Machine-learning estimates, not calculations

Compound  Functional  Work of separation [J/m^2]
SiTe$_2$(01-11) [P-3m1] on top of Gd$_2$BiO$_2$(101) [I4/mmm]  ML-estimated r2SCAN+rVV10  0.91
Pm-3m Fe4N(111) on Fd-3m PrMg2(111)  ML-estimated r2SCAN+rVV10  2.82